compound, space group, method, rigidity modulus [GPa]
CaPd3B, Pm-3m, ML-DFT (r2SCAN), 28.5